A fitted model's guesses for real and hypothetical materials (not first-principles results)

crystal	symmetry	system	theory	remark	transition level above valence band (0/-1) [eV]
ThH2Se	No. 59	Cl substitutional on H (Cl(H))	ML-HSE06 hybrid DFT	further charges may be stable	2.4